Compound	Method	Valence offset (film less substrate) [eV]
R-3c TeO3(01-12) on Fm-3m NaCl(100)	ML-r2SCAN+rVV10 with HSE06 band edges	-1.77
K3Sb (0001) deposited on CaMoO4 (001), lattice match 3	ML-r2SCAN+rVV10 with HSE06 band edges	4.46
Ca4Bi2O (001) deposited on Pd3P2S8 (0001)	ML-r2SCAN+rVV10 with HSE06 band edges	2.61
Cu3TaS4 (110) deposited on Ca2GeO4 (010)	ML-r2SCAN+rVV10 with HSE06 band edges	2.15